Values estimated by a neural network for materials that may not exist (not first-principles results).

| formula | functional | energy per unit area to separate the interface into unrelaxed slabs [J/m²] |
|---|---|---|
| monolayer PtS₂/Ag(111) | ML-r²SCAN+rVV10 | 0.89 |
| monolayer α-In₂Se₃ (octahedral In down)/ZrC(100) | ML-r²SCAN+rVV10 | 0.70 |
| monolayer PdSe2 on Co(0001) | ML-r²SCAN+rVV10 | 2.96 |
| monolayer MoS₂/HfSiS | ML-r²SCAN+rVV10 | 0.30 |